Machine-learning estimates for real and hypothetical materials.

Formula  Symmetry  System  Functional  Remark  Result
SiO₂/HfO₂ (amorphous, oxide dipole layer with C/Ho = 50/50)  -  -  ML-r2SCAN meta-GGA  a learned potential made the glass; this method failed a lab check; the HfO2 is largely crystalline  threshold shift -0.38 V
Sr₀.₅Ca₀.₅TiO₃–BiAl₀.₂₅Sc₀.₇₅O₃ heterointerface, coherently strained to (001)-oriented SrTiO₃  -  -  an ML model of a dielectric-dependent hybrid with spin–orbit coupling  this method failed a lab check  electron barrier from the first layer into the second 0.6 eV
HfPd2  I4/mmm  -  ML-r2SCAN meta-GGA  -  shear modulus 43 GPa
portlandite (calcium dihydroxide)  -  H/O site exchange, charge: 0  ML-r2SCAN+rVV10  -  energy to exchange two nearby atoms 4.6 eV
trigonal Sr₅Sn₂Se₃I₈  No. 164  -  ML-r2SCAN meta-GGA  -  electronic permittivity by r2SCAN 4.9
monoclinic Cr₄Mn₂Ga₃C₃  No. 15  -  ML-r2SCAN meta-GGA  -  estimated band gap 0.0 eV
InAlP (In content 37.5%)–InAlAs (In content 6.25%) heterointerface, coherently strained to (001)-oriented GaAs  -  -  ML-HSE06 with spin–orbit coupling  this method failed a lab check  hole barrier from the first layer into the second -0.3 eV
orthorhombic Cu₄P  No. 71  -  ML-r2SCAN meta-GGA  -  energy of formation 0.0 eV/atom
monoclinic RuBiP  No. 14  -  ML-HSE06 hybrid DFT  -  estimated band gap 0.0 eV
a-Si₀.₉₁Ti₀.₀₉  -  -  ML-r2SCAN meta-GGA  a learned potential made the glass  formation energy 0.2 eV/atom
monoclinic Sr₂Cu₂NpTe₅  No. 12  -  ML-r2SCAN meta-GGA  -  mean electron mass 3 m_e
a-Sb₀.₆₁Se₀.₃₆Ag₀.₀₃  -  -  ML-r2SCAN meta-GGA  a learned potential made the glass  static dielectric constant 39
triclinic Ge₁₅SbO₇N₁₇  No. 1  neutral vacant N site, N-rich  ML-r2SCAN meta-GGA  -  defect formation energy 1.7 eV
O-terminated diamond(001) covered by PtSn₄  -  -  ML-r2SCAN meta-GGA  -  interface energy -1.6 J/m²
trigonal NiAgSb₂(101̄0)  No. 164  -  an ML model of the study of adsorption in HSE06 (starting from r2SCAN's structures)  -  adsorption energy of H by HSE06 0.0 eV
tetragonal V₂CoPt₉(1 1 1)  No. 123  -  ML-r2SCAN meta-GGA  -  work function 5.0 eV
Bi3Cu9Hg3SiS13  R3  temperature: 300  ML-r2SCAN meta-GGA  -  mean lattice thermal conductivity with one isotope of each element at 300 K by the Boltzmann equation in r2SCAN 0.5 W/(m K)
Ba2CaO3  Immm  -  ML-r2SCAN+rVV10  -  shear modulus 43 GPa
cubic ScF₃(110) with a hexagonal Os(0001) overlayer  -  -  ML-r2SCAN+rVV10 with HSE06 band edges  this method failed a lab check  electron barrier 2.7 eV
1L-PtSe₂ on an In(001) electrode  -  -  ML-r2SCAN+rVV10 with HSE06 band edges  this method failed a lab check  electron barrier 0.7 eV
hexagonal BaNbNiPt(202̄1)  No. 187  -  ML-r2SCAN meta-GGA  -  adsorption energy of S by r2SCAN -3.3 eV
trigonal Hf₂Mg₂TaZnAu₃  No. 156  -  ML-r2SCAN meta-GGA  -  bulk modulus 126 GPa
rhombohedral CaY₂HfSe₆(101̄4)  No. 166  from the bulk band edges  ML-r2SCAN+rVV10  -  ionization energy 5.5 eV
amorphous B1O1.29N0.14 on SiGe  -  -  ML-r2SCAN with hybrid band edges  a learned potential made the glass; this method failed a lab check  electron barrier 4.0 eV